# Learned estimates of DFT results for known or invented materials

With ML-r2SCAN+rVV10, we obtain for DySeI (Pmmn) an electron effective mass of 0.83 m_e.
Calculations on TiUN2 (I4/mmm) with ML-HSE06 yield an estimated E_gap of 0.00 eV.